ML estimates for real and hypothetical materials (not first-principles results)

MgBF5 in C2/c, interstitial F
functional: ML-HSE
remark: further charges may be stable
trap level E<sub>t</sub> − E<sub>v</sub> (+1/0): 0.8 eV

Al<sub>2</sub>MgC<sub>2</sub> in Cmce, orthorhombic, Al<sub>i</sub>
functional: ML-r²SCAN with HSE06 band edges
remark: further charges may be stable
trap level E<sub>t</sub> − E<sub>v</sub> (+1/0): 2.3 eV

Cd<sub>2</sub>HgO<sub>3</sub> in R-3m, rhombohedral, Hg<sub>Cd</sub>
functional: ML-DD-RSH-CAM
remark: further charges may be stable
trap level E<sub>t</sub> − E<sub>v</sub> (+1/0): 0.7 eV

Ni<sub>8</sub>In<sub>4</sub>Nb<sub>3</sub>SbN<sub>16</sub> in P2<sub>1</sub>, monoclinic, In<sub>Ni</sub>
functional: ML-HSE
remark: further charges may be stable
trap level E<sub>t</sub> − E<sub>v</sub> (+1/0): 1.7 eV

AgLa<sub>6</sub>LiO<sub>11</sub> in I4/mmm, tetragonal, Sc<sub>Li</sub>
functional: ML-r²SCAN with HSE06 band edges
remark: further charges may be stable
trap level E<sub>t</sub> − E<sub>v</sub> (+1/0): 1.7 eV

AlCdSbSe in P2<sub>1</sub>/m, monoclinic, In<sub>Cd</sub>
functional: ML-HSE
remark: further charges may be stable
trap level E<sub>t</sub> − E<sub>v</sub> (+1/0): 1.3 eV

BaYMnS4 in P-1, S on Mn's site
functional: ML-DD-RSH-CAM
remark: further charges may be stable
trap level E<sub>t</sub> − E<sub>v</sub> (+1/0): 0.9 eV

calcium metagermanate garnet, O<sub>i</sub>
functional: ML-HSE
remark: further charges may be stable
trap level E<sub>t</sub> − E<sub>v</sub> (+1/0): 1.2 eV

ordered Ta<sub>0.5</sub>Nb<sub>0.5</sub>NF<sub>2</sub> in Cc, monoclinic, F<sub>N</sub>
functional: ML-HSE
remark: further charges may be stable
trap level E<sub>t</sub> − E<sub>v</sub> (+1/0): 2.8 eV

BeZnS<sub>2</sub> in Pca2<sub>1</sub>, orthorhombic, Al<sub>Be</sub>
functional: ML-HSE
remark: further charges may be stable
trap level E<sub>t</sub> − E<sub>v</sub> (+1/0): 4.1 eV

ordered inverse spinel zinc orthostannate in P4<sub>1</sub>22, tetragonal, H<sub>i</sub>
functional: ML-DD-RSH-CAM
remark: further charges may be stable
trap level E<sub>t</sub> − E<sub>v</sub> (+1/0): 4.8 eV

Y<sub>2</sub>Sr<sub>2</sub>O<sub>7</sub> in Imma, orthorhombic, Sr<sub>i</sub>
functional: ML-r²SCAN with HSE06 band edges
remark: further charges may be stable
trap level E<sub>t</sub> − E<sub>v</sub> (+1/0): 2.9 eV